Estimated by a model fitted to DFT

| Crystal | Space group | System | Functional | Remark | Result |
|---|---|---|---|---|---|
| Hf0.5Zr0.5O2 in hafnia's polar orthorhombic form, with Hf and Zr in alternate (001) planes | - | substitutional Re on the Zr site directly beside one Be atom in place of a host Zr atom | surrogate HSE06 | shallow levels aren't counted | ε(+1/0) measured down from the conduction band edge 2.67 eV |
| 4H-SiC | P63mc | Be in place of one Si atom paired with a Mn interstitial | ML-predicted HSE06 | shallow levels aren't counted | +2/+1 level, VBM-referenced 0.03 eV |
| polar orthorhombic HfO2 | - | Li_i defect as a nearest neighbour of B on the Hf sublattice | ML-HSE06 | - | defect-pair binding energy for B_Hf(-2) + Li_i(-1) → B_Hf–Li_i(-3) 1.7 eV |
| monoclinic ZrO2 | - | Si on Zr's site next to interstitial Zr | ML-HSE06 | - | binding energy with the Fermi level at the conduction band's bottom 1.79 eV |
| β-Ga2O3 | - | nearest-neighbor pair of Sc on the Ga site and S replacing an O atom | ML-predicted HSE06 | - | binding energy associated with S_O(+2) + Sc_Ga(0) → S_O–Sc_Ga(+2) -0.12 eV |
| rutile GeO2 | - | As on the Ge site paired with Y in place of one Ge atom | estimated HSE06 | - | equilibrium binding energy at mid-gap 0.64 eV |
| wurtzite AlN | P63mc | Mo on Al's site next to a vacancy of Al | ML-HSE06 | shallow levels aren't counted | depth of the +2/+1 level below the CBM 4.29 eV |
| Al2O3 | C2/m | nitrogen migration by the interstitial mechanism, θ-phase, charge +3 | surrogate HSE06 | - | migration energy 1.3 eV |
| α-quartz SiO2 | - | Ag at a site normally held by Si as a nearest neighbour of an extra F atom between lattice sites | surrogate HSE06 | - | binding energy of the pair in charge state -2 0.74 eV |
| wurtzite GaN | P63mc | Y-on-Ga substitution and Sn substituting for Ga on neighbouring sites | ML-predicted HSE06 | - | binding energy (positive if they attract) (Fermi level at mid-gap) -0.03 eV |
| wurtzite BeO | - | 0 state of Sb in interstitial configuration | ML-r2SCAN | - | rate-limiting migration barrier 1.27 eV |
| silicon | - | vacancy-assisted H on Si sites (with V_Si) in charge state +1 | surrogate r2SCAN | - | migration barrier 1.62 eV |
| InGaZnO4 | P2/m | Ag_Ga-Mg_Ga complex, an ordered alloy | surrogate HSE06 | shallow levels aren't counted | thermodynamic charge transition level (0/-1) from the valence band 0.87 eV |
| germanium | - | Si_Ge with a neighbouring V_Ge, q = -2 | ML-predicted r2SCAN | - | energy barrier for diffusion (excluding formation) 1.28 eV |
| cubic Sc2O3 | Ia-3 | N on the O site beside Mo in place of one Sc atom | ML-HSE06 | - | neutral-state association energy 3.05 eV |
| bixbyite In2O3 | - | nearest-neighbour configuration of an interstitial O atom and a single Be interstitial | ML-HSE06 | - | binding energy (positive if they attract) (Be_i(+2) + O_i(0) → Be_i–O_i(+2)) 0.4 eV |
| HfSiO4 | I41/amd | Fe_Hf-Ga_Hf complex | ML-predicted HSE06 | shallow levels aren't counted | energy of the -3/-5 transition above the valence band top 7.19 eV |
| bulk hexagonal BN | - | C on B's site next to Sn on B's site | ML-predicted HSE06 | - | binding energy of the pair in charge state -2 0.88 eV |